Formula; Space group; Theory; Enthalpy of formation [eV/atom]
monoclinic LaYNi8O16; P21/c, no. 14; ML-r2SCAN+U; -1.52
rhombohedral IrCo5Ga4; R-3m, no. 166; ML-DFT-r2SCAN; -0.16
rhombohedral YCoB2O6; R3, no. 146; ML-r2SCAN+U; -2.63
tetragonal BaNiIrGe2; I-4m2, no. 119; ML-DFT-r2SCAN; -0.58
orthorhombic ordered Ba2.5Ca2.5As3; Amm2, no. 38; ML-r2SCAN+rVV10; -1.29
tetragonal MgAg6Sn; P4/mmm, no. 123; ML-r2SCAN+rVV10; -0.05
tetragonal KBa3Ti2Ta2O12; P-4m2, no. 115; ML-DFT-r2SCAN; -3.28
MgV2O6; C2; ML-DFT-HSE06; -2.51
orthorhombic K4NaNp4GeO14; Pnnm, no. 58; ML-DFT-r2SCAN; -2.79
orthorhombic Sr2Pd4Ba5; Fmmm, no. 69; ML-DFT-r2SCAN; -0.46
monoclinic Hf2V3As5; C2/m, no. 12; ML-DFT-r2SCAN; -0.82
rhombohedral NbZnMo3CO14; R3, no. 146; ML-DFT-r2SCAN; -2.02